| formula | space group | functional | universal anisotropy index |
|---|---|---|---|
| tetragonal AmMgO₂ | P4/mmm | ML-r²SCAN+U | 0.40 |
| LaGd3Sc4O12 | Pm | ML-r2SCAN meta-GGA | 0.074 |
| rhombohedral Mg₆Al₂V₁₀Si₃Ir₃ | R3m | ML-r2SCAN meta-GGA | 0.206 |
| orthorhombic Mg₄NiSb | Cmce | ML-r2SCAN meta-GGA | 1.36 |
| AlNi3Zn2 | P4/mmm | ML-r2SCAN meta-GGA | 9.9 |
| ScSnPd2 | Fm-3m | ML-r2SCAN meta-GGA | 1.58 |
| hexagonal MgZr₅Sb₃ | P6₃/mcm | ML-r2SCAN meta-GGA | 0.163 |
| monoclinic WBi₂ | C2/m | ML-r²SCAN+rVV10 | 3.8 |
| Ca4Al6TeO16 | R-3m | ML-r2SCAN meta-GGA | 0.49 |
| orthorhombic Ca₂LaGaSe₅ | Cmc2₁ | ML-r²SCAN+rVV10 | 0.87 |
| tetragonal VAl₆Zn | P4/mmm | ML-r2SCAN meta-GGA | 0.271 |
| orthorhombic Gd₃TiAl | Cmcm | ML-r2SCAN meta-GGA | 0.54 |
| cubic PPt | Pm3̄m | ML-r2SCAN meta-GGA | 5.8 |
| monoclinic PtPd₂Sn₄ | C2/m | ML-r2SCAN meta-GGA | 1.12 |
| MgAl4PaO8 | R3m | ML-r²SCAN+U | 0.51 |
| tetragonal calcium indium sulfide | I422 | ML-r²SCAN+rVV10 | 2.00 |